Estimated by a model fitted to DFT

monoclinic zirconium oxide (P2_1/c), (Ge_Zr + S_O) complex | ML-estimated HSE06 | binding energy of the complex (Ge_Zr^{0} + S_O^{0} → (Ge_Zr-S_O)^{0}, isolated defects minus complex): 1.42 eV